Surrogate-model predictions

When TaO₂(101) [P4₂/mnm] with a CuAl₂(101) [I4/mcm] overlayer is calculated with estimated r2SCAN+rVV10, the work of separation is 1.69 J/m². We ran estimated r2SCAN+rVV10 on I4/mmm TiAl3(001) on Fm-3m Co2FeAl(100) and found that its work of separation is 5.55 J/m². We ran estimated r2SCAN+rVV10 on CdO(100) [Fm-3m] with a BaMoO₃(110) [Pm-3m] overlayer (remark: this method failed a lab check: work of separation) and found that its work of separation is 1.69 J/m². We ran estimated r2SCAN+rVV10 on La₂O₂S(01-11) [P-3m1] with a Sr₂NI(10-11) [R-3m] overlayer and found that its work of separation is 0.53 J/m². When Ru(0001) on HfSi(111) is calculated with estimated r2SCAN+rVV10 (remark: this method has passed no lab check, and failed one on pairs that react), the work of separation is 4.32 J/m². We ran estimated r2SCAN+rVV10 on Nb(110) on CoSi(110) (remark: this method has passed no lab check, and failed one on pairs that react) and found that its work of separation is 3.91 J/m². We ran estimated r2SCAN+rVV10 on GeAsSe(001) [Pnna] with a TaB(010) [Cmcm] overlayer (remark: this method failed a lab check: work of separation) and found that its work of separation is 2.73 J/m². When NdZn(100) [Pm-3m] with a Ta₂Te₃(20-1) [C2/m] overlayer is calculated with estimated r2SCAN+rVV10, the work of separation is 1.54 J/m². When C2/m Sr2Ru3O10(10-1) on Fd-3m ZrMo2(110) is calculated with estimated r2SCAN+rVV10, the work of separation is 5.83 J/m². We ran estimated r2SCAN+rVV10 on V₂B₃(111) [Cmcm] with a Mo(111) [Im-3m] overlayer and found that its work of separation is 4.27 J/m². When HfGeTe₄(010) [Cmc2₁] with a ZrRu(100) [Pm-3m] overlayer is calculated with estimated r2SCAN+rVV10 (remark: this method failed a lab check: work of separation), the work of separation is 2.47 J/m². When Rb₂TeCl₆(111) [Fm-3m] with a Nb₃Sn(111) [Pm-3n] overlayer is calculated with estimated r2SCAN+rVV10 (remark: this method failed a lab check: work of separation), the work of separation is 1.6 J/m². When P63/mmc Re(10-10) on R-3c Al2O3(01-12) is calculated with estimated r2SCAN+rVV10 (remark: this method failed a lab check: work of separation), the work of separation is 1.59 J/m². We ran estimated r2SCAN+rVV10 on P6/mmm CoSn(0001) on Fd-3m C(111) (remark: this method failed a lab check: work of separation) and found that its work of separation is 5.04 J/m². We ran estimated r2SCAN+rVV10 on NbTe₄(100) [P4/mcc] with a Co₂FeAl(111) [Fm-3m] overlayer and found that its work of separation is 2.03 J/m². We ran estimated r2SCAN+rVV10 on MoS₂(0001) [R3m] with a LaRh₂(100) [Fd-3m] overlayer (remark: this method failed a lab check: work of separation) and found that its work of separation is 1.41 J/m². When BaMg₂As₂(10-11) [P-3m1] with a FeSi(100) [P2₁3] overlayer is calculated with estimated r2SCAN+rVV10, the work of separation is 1.76 J/m². When Ca(111) [Fm-3m] with a TmAu(100) [Pm-3m] overlayer is calculated with estimated r2SCAN+rVV10, the work of separation is 2.19 J/m². When MoB(001) [I4₁/amd] with a NbRh₃(110) [Pm-3m] overlayer is calculated with estimated r2SCAN+rVV10, the work of separation is 4.78 J/m². When LaNi₂(100) [Fd-3m] with a Ti(0001) [P6₃/mmc] overlayer is calculated with estimated r2SCAN+rVV10, the work of separation is 3.65 J/m². We ran estimated r2SCAN+rVV10 on Fm-3m Pt(100) on Pnma NiSi(011) and found that its work of separation is 4.52 J/m². When KNbO₃(100) [Amm2] with a RuSe₂(100) [Pa-3] overlayer is calculated with estimated r2SCAN+rVV10, the work of separation is 0.36 J/m². We ran estimated r2SCAN+rVV10 on Zr(0001) on TaN(10−10) (tungsten carbide structure) (remark: this method has passed no lab check, and failed one on pairs that react) and found that its work of separation is 4.1 J/m². When Fm-3m Au(110) on P-6m2 MoC(11-20) is calculated with estimated r2SCAN+rVV10, the work of separation is 2.91 J/m².